ML-r2SCAN+rVV10 with HSE06 band edges predicts that R-3m KLuS2(10-14) on Fm-3m Mg2Si(110) has a VBO (KLuS2 relative to Mg2Si) of -2.38 eV. ML-r²SCAN predicts that Sr2MgTaO5F [Imm2] has a high-frequency dielectric constant of 3.62. ML-r²SCAN gives ScRh3 on diamond(111) an energy per unit interface area of 3.10 J m-2. ML-r2SCANh predicts that Ba2B2O5 [P21/c] has a low-frequency dielectric constant of 8.6. ML-r²SCAN gives the Hf6Ge2C(01-11) surface [P-3m1] a vacuum work function of 3.86 eV. ML-r²SCAN predicts that Ba5Hf2ZrZnTe5S7 [P-1] has an average electron effective mass of 0.47 m_0. ML-r²SCAN predicts that Sc12Cr5C15 [P-62m] has a predicted bandgap energy of 0.00 eV. ML-r2SCAN with hybrid band edges gives an a-B0.6Ge0.4O1.24N0.31 gate dielectric on 4H-SiC (remark: a learned potential made the glass; this method failed a lab check) a conduction band offset (B0.6Ge0.4O1.24N0.31 minus 4H-SiC) of 1.84 eV.